Learned estimates of DFT results

Q: What does ML-r2SCAN+rVV10 give for the SnTe(111)/Sr₃Ti₂O₇(001) interface?
A: The interface dipole is 2.00 eV.

Task: estimate the ML-DFT-r2SCAN result for La5Mg2SiAs2 (P-6m2).
Answer: ν 0.293